At the ML-r2SCAN with HSE06 band edges level, VIr₃ deposited on InAs(100) (remark: this method failed a lab check) shows an electron barrier of -0.27 eV. At the ML-r2SCAN with HSE06 band edges level, Mg₂Er deposited on AlN(0001) (remark: this method failed a lab check; 4f levels left out) shows an electron barrier of 2.62 eV. At the ML-r2SCAN with HSE06 band edges level, BeCu deposited on c-BN(001) (remark: this method failed a lab check) shows an electron barrier of 3.09 eV. According to ML-r2SCAN with HSE06 band edges, TiB deposited on CdZnTe₂(001) (remark: this method failed a lab check) has an electron barrier of 0.80 eV. According to ML-r2SCAN with HSE06 band edges, AuCu deposited on Si(111), with interfacial Ge (remark: this method failed a lab check) has an electron barrier of 0.65 eV. According to ML-r2SCAN with HSE06 band edges, Na deposited on GaN(0001) (remark: this method failed a lab check) has an electron barrier of 0.36 eV. According to ML-r2SCAN with HSE06 band edges, RuGa deposited on 3C-SiC(100) (remark: this method failed a lab check) has an electron barrier of 0.75 eV. According to ML-r2SCAN with HSE06 band edges, Ca₃Au deposited on AlP(110) (remark: this method failed a lab check) has an electron barrier of 0.46 eV. At the ML-r2SCAN with HSE06 band edges level, PtBi₂ deposited on β-Ga₂O₃(001) (remark: this method failed a lab check) shows an electron barrier of 0.83 eV. According to ML-r2SCAN with HSE06 band edges, ErH₂ deposited on InP(100) (remark: this method failed a lab check; 4f levels left out) has an electron barrier of 0.05 eV. At the ML-r2SCAN with HSE06 band edges level, YS deposited on O-terminated diamond(100) (remark: this method failed a lab check) shows an electron barrier of 4.05 eV. According to ML-r2SCAN with HSE06 band edges, Ca₅Sb₃ deposited on Si(111) (remark: this method failed a lab check) has an electron barrier of 0.47 eV. According to ML-r2SCAN with HSE06 band edges, ScIr₂ deposited on SiGe(110) (remark: this method failed a lab check) has an electron barrier of 0.65 eV. According to ML-r2SCAN with HSE06 band edges, ScAs deposited on Si(100), with interfacial H (remark: this method failed a lab check) has an electron barrier of 0.28 eV. According to ML-r2SCAN with HSE06 band edges, ZrNi₃ deposited on GaN(000-1) (remark: this method failed a lab check) has an electron barrier of 0.98 eV. According to ML-r2SCAN with HSE06 band edges, Gd deposited on 4H-SiC(0001) (remark: this method failed a lab check; 4f levels left out) has an electron barrier of 1.09 eV. According to ML-r2SCAN with HSE06 band edges, YCu2 on GaN(000-1) (remark: this method failed a lab check) has an electron barrier of 0.71 eV. According to ML-r2SCAN with HSE06 band edges, Zr₂Pd deposited on In₂AsP(001) (remark: this method failed a lab check) has an electron barrier of -0.12 eV. According to ML-r2SCAN with HSE06 band edges, Ca on 6H-SiC(000-1) (remark: this method failed a lab check) has an electron barrier of 2.35 eV. According to ML-r2SCAN with HSE06 band edges, TiRh3 on Ga2AsSb(001) (remark: this method failed a lab check) has an electron barrier of 0.19 eV. According to ML-r2SCAN with HSE06 band edges, YZn3 on InGaP2(001) (remark: this method failed a lab check) has an electron barrier of 0.53 eV. At the ML-r2SCAN with HSE06 band edges level, V₂Ga₅ deposited on Ga₂AsP(001) (remark: this method failed a lab check) shows an electron barrier of 1.06 eV. At the ML-r2SCAN with HSE06 band edges level, NiAl deposited on InGaP₂(110) (remark: this method failed a lab check) shows an electron barrier of 0.75 eV. According to ML-r2SCAN with HSE06 band edges, YIn deposited on CdS(0001) (remark: this method failed a lab check) has an electron barrier of -0.42 eV. At the ML-r2SCAN with HSE06 band edges level, LaPb3 on GaAs(001) (remark: this method failed a lab check) shows an electron barrier of 0.34 eV. According to ML-r2SCAN with HSE06 band edges, YGa₂ deposited on InGaAs₂(001) (remark: this method failed a lab check) has an electron barrier of -0.28 eV. According to ML-r2SCAN with HSE06 band edges, GdSi₂ deposited on Ge(110) (remark: this method failed a lab check; 4f levels left out) has an electron barrier of 0.61 eV. At the ML-r2SCAN with HSE06 band edges level, TiNi₃ deposited on Si(100), with interfacial Pt (remark: this method failed a lab check) shows an electron barrier of 0.63 eV. At the ML-r2SCAN with HSE06 band edges level, Mn₃Si deposited on Si(111), with interfacial Ge (remark: this method failed a lab check) shows an electron barrier of 0.41 eV. At the ML-r2SCAN with HSE06 band edges level, ZrB12 on 4H-SiC(000-1) (remark: this method failed a lab check) shows an electron barrier of 1.73 eV. At the ML-r2SCAN with HSE06 band edges level, MgCu₂ deposited on InP(100) (remark: this method failed a lab check) shows an electron barrier of 0.17 eV. According to ML-r2SCAN with HSE06 band edges, NbIr deposited on ZnO(0001) (remark: this method failed a lab check) has an electron barrier of -0.55 eV.